amorphous Ge-Te-Ag-Se (32 at.% Te, 30 at.% Ag and 5 at.% Se, balance Ge) | ML-r2SCAN+rVV10 (remark: a learned potential made the glass) | elastic modulus (E): 38.9 GPa
EuTl2 (P63/mmc) | ML-r2SCAN | formation energy from the elements: -0.45 eV/atom
Pd3S4Zn (Fm-3m), (111) surface plane | ML-r2SCAN | surface energy γ: 0.73 J/m2
AuNiSe2 (P63/mmc) | ML-r2SCAN+rVV10 (remark: without LO-TO splitting) | highest-frequency Γ mode without LO–TO splitting: 300 cm^-1
amorphous Zn37Ge34Ga18W11 oxide | ML-r2SCAN with HSE06's shift (remark: a learned potential made the glass; this method failed a lab check) | predicted Tauc bandgap Eg: 3.94 eV
Mg4N2NbO6Ta (C222), at a temperature of 300 K | ML-r2SCAN | lattice contribution to thermal conductivity in the isotopically pure limit: 11.0 W/(m K)
As3Cl5In2Zn4 (Pmm2), (010) surface plane | ML-r2SCAN+rVV10 | surface energy γ: 0.27 J/m2
Ag12HgS6 (P-1), V_Hg^0 center, Hg-rich | ML-r2SCAN+rVV10 | ΔEf: 0.88 eV
Cmcm FeAl6(100) on Fdd2 Au2O3(010) | ML-r2SCAN+rVV10 with HSE06 band edges (remark: this method failed a lab check) | n-SBH: 1.00 eV
Ca2Pd5Au5 (C2/m) | ML-r2SCAN | ρ(300 K): 8.9 uOhm cm
selenium(VI) oxide (P21/c), at a temperature of 300 K | ML-r2SCAN+rVV10 | lattice contribution to thermal conductivity in the isotopically pure limit: 4.3 W/(m K)
barium iodide (100) covered by palladium diarsenide (100) | ML-r2SCAN+rVV10 with HSE06 band edges (remark: this method failed a lab check) | n-SBH: 2.07 eV